# Approximate values from a learned model for possibly hypothetical materials

At the ML-HSE06 level, NaLa3GeTe3 (No. 12) shows an estimated band-gap energy of 0.30 eV.

According to ML-HSE06, Ba6Ru5OS15 (No. 20) has an estimated band-gap energy of 1.16 eV.

At the ML-DD-RSH-CAM level, Sr6Ho3Mg12Ti2Sb3O34 (No. 2) (remark: 4f levels left out) shows an estimated band-gap energy of 6.70 eV.

At the ML-HSE06 level, SrO2C8 (No. 15) shows an estimated band-gap energy of 0.46 eV.

According to ML-HSE06, CsKIn2F4 (No. 10) has an estimated band-gap energy of 2.78 eV.

According to ML-HSE06, ScGa5SiS7 (Pa-3) has an estimated band-gap energy of 2.69 eV.

At the ML-DD-r²SCANH with spin-orbit coupling level, Rb8Li3Sc2V3Se20 (No. 52) shows an estimated band-gap energy of 2.21 eV.

At the ML-HSE06 level, B18H48Ge5 (No. 146) shows an estimated band-gap energy of 6.07 eV.

According to ML-HSE06, BeInAl2ZrSb5 (No. 4) has an estimated band-gap energy of 0.66 eV.

At the ML-HSEsol level, Na4Np3PuS8 (R-3m) shows an estimated band-gap energy of 1.28 eV.

According to ML-HSE06, Sr2MnO3F (No. 129) has an estimated band-gap energy of 1.67 eV.

At the ML-HSE06 level, NaMgTc2O4 (C2/m) shows an estimated band-gap energy of 0.31 eV.